# Output of a DFT surrogate for known or invented materials

La₃Pr₂Mg₃Fe₃Ru₃ (P4mm) was studied in ML-DFT-r2SCAN, where its plasma frequency equals 2.2 eV.

BiPd3RhO6 (P4/mmm) was studied in ML-DFT-r2SCAN, where its plasma frequency equals 1.8 eV.

Within ML-DFT-r2SCAN, Ba₆Sr₂Co (Fm3̄m) is found to have a plasma frequency of 1.8 eV.

Within ML-r2SCAN+rVV10, Sn₁₄Bi₉Sb₂ (C2/m) is found to have a plasma frequency of 4.9 eV.

TaNb₅Ru₁₀B₄ (P4/m) was studied in ML-DFT-r2SCAN, where its plasma frequency equals 2.8 eV.

ScRhIr6 (Fm-3m) was studied in ML-DFT-r2SCAN, where its plasma frequency equals 7.0 eV.

Cu₄Mg₃Ga (Immm) was studied in ML-DFT-r2SCAN, where its plasma frequency equals 7.3 eV.

Within ML-DFT-r2SCAN, Y₂Ga₃Pd₃Pt₂ (P3m1) is found to have a plasma frequency of 4.7 eV.

Within ML-DFT-r2SCAN, ScIr₄Ge (Cmmm) is found to have a plasma frequency of 4.0 eV.

Mg₄Pt₅Al (Amm2) was studied in ML-DFT-r2SCAN, where its plasma frequency equals 6.1 eV.

BaPt₂Ag₂ (I4/mmm) was studied in ML-DFT-r2SCAN, where its plasma frequency equals 3.7 eV.

Within ML-DFT-r2SCAN, Ba₄NiGa (C2/c) is found to have a plasma frequency of 1.7 eV.

Nb₂Se₂S (P2₁/m) was studied in ML-DFT-r2SCAN, where its plasma frequency equals 1.9 eV.

Within ML-DFT-r2SCAN, LaHfSc₄N₂ (C2/c) is found to have a plasma frequency of 2.0 eV.

Hf₃O₄ (Pbam) was studied in ML-DFT-r2SCAN, where its plasma frequency equals 2.5 eV.

YHfNi₂ (P4/mmm) was studied in ML-DFT-r2SCAN, where its plasma frequency equals 4.9 eV.

Ni₃Ag₅ (Cmmm) was studied in ML-DFT-r2SCAN, where its plasma frequency equals 5.2 eV.

Within ML-r2SCAN+rVV10, BaSn₄As₂ (R3̄m) is found to have a plasma frequency of 3.4 eV.

Within ML-r2SCAN+rVV10, Pd3Te (R3m) is found to have a plasma frequency of 4.1 eV.

Al₂Pd₅Au₅ (Pmmm) was studied in ML-DFT-r2SCAN, where its plasma frequency equals 5.2 eV.

Within ML-DFT-r2SCAN, Zr₄LaSnN₂ (P6̄m2) is found to have a plasma frequency of 3.6 eV.

Zr₄Al₈Ge₂S₅ (P3m1) was studied in ML-DFT-r2SCAN, where its plasma frequency equals 3.0 eV.

Within ML-DFT-r2SCAN, Hf₆Co₅Ni (Immm) is found to have a plasma frequency of 4.0 eV.

NdCoIn₅ (P4/mmm) was studied in ML-DFT-r2SCAN, where its plasma frequency equals 4.2 eV.

Within ML-DFT-r2SCAN, Sc₂HfCo₂ (Immm) is found to have a plasma frequency of 3.0 eV.

Mg2Au2W (Immm) was studied in ML-DFT-r2SCAN, where its plasma frequency equals 5.5 eV.

Zr₂Zn₆Al (C2/m) was studied in ML-DFT-r2SCAN, where its plasma frequency equals 3.9 eV.

Within ML-DFT-r2SCAN, Mg₁₀Al₃InGa₅Cu (P6₃mc) is found to have a plasma frequency of 4.2 eV.

Within ML-DFT-r2SCAN, Ba₈Pt₃Cu (R3̄m) is found to have a plasma frequency of 2.3 eV.

Within ML-DFT-r2SCAN, ScAuZn (I4mm) is found to have a plasma frequency of 4.4 eV.

Within ML-DFT-r2SCAN, Co₁₃Ni₄Pd₁₃ (P1̄) is found to have a plasma frequency of 5.0 eV.

MgTcC₂ (R3̄m) was studied in ML-DFT-r2SCAN, where its plasma energy in r2SCAN equals 4.6 eV.